crystal	space group	system	method	remark	result
1L-MoSe2 supported on indium(101)	-	-	ML-r2SCAN+rVV10 with HSE06 band edges	this method failed a lab check	n-type SBH 0.41 eV
a-Al0.6Nb0.4O1.9 gate dielectric on 4H-SiC	-	-	ML-r2SCAN with hybrid band edges	a learned potential made the glass; this method failed a lab check	CBO (Al0.6Nb0.4O1.9 minus 4H-SiC) 0.14 eV
ScSbP2S6	P-3m1	P and S on each other's sites, charge: 0	ML-r2SCAN+rVV10	-	site-exchange energy for two neighboring atoms 2.69 eV
MnSn2 (manganese distannide)	I4/mcm	Mn_Sn + Sn_Mn antisite pair, charge: 0	ML-r2SCAN	-	site-exchange energy for two neighboring atoms 1.77 eV
cadmium(0001)/titanium carbide (001) (rock salt type) interface	-	-	ML-r2SCAN+rVV10	this method failed a lab check	W_sep 1.22 J/m²
Al0.5625Ga0.4375As0.6875Sb0.3125–Al0.0625Ga0.9375As heterointerface (substrate: AlAs(001))	-	-	ML-HSE06 + spin-orbit coupling	this method failed a lab check	conduction band step from Al0.5625Ga0.4375As0.6875Sb0.3125 to Al0.0625Ga0.9375As -0.27 eV
La2Fe7Ga3	P2/m	-	ML-r2SCAN	-	bulk modulus B0 98 GPa
amorphous Ga14Ge4S82 (at.%)	-	-	ML-r2SCAN+rVV10	a learned potential made the glass	formation energy per atom -0.18 eV atom⁻¹
BaMn3S4 (102)	I-42d	-	ML-r2SCAN	-	E_surf 0.58 J/m²
Cs2OsO2H4	P-1	-	ML-r2SCAN	-	me* 1.52 m0
Gd2GeI2	R-3m	-	ML-r2SCAN+rVV10	-	me* 0.38 m0
Fm-3m PbF2(111) on Fm-3m HgF2(111)	-	-	ML-r2SCAN+rVV10 with HSE06 band edges	-	valence band step from HgF2 to PbF2 0.80 eV
ordered ZnTe0.75Se0.25	P-43m	Cu_i	an ML model of the study of a defect (r2SCAN+rVV10, against HSE06's band edges)	further charges may be stable	defect formation energy E_f (EF at midgap, most favorable chemical potentials) 1.34 eV
Sc4PdC3 (0001)	P63/mmc	-	ML-r2SCAN	-	E_surf 1.31 J/m²
USe2O9	P-1	-	ML-r2SCAN	without LO-TO splitting	highest phonon wavenumber at q = 0 (without LO–TO splitting) 1038 cm^-1
PdAu2Sn4	R-3m	-	ML-r2SCAN	-	ħω_p 6.48 eV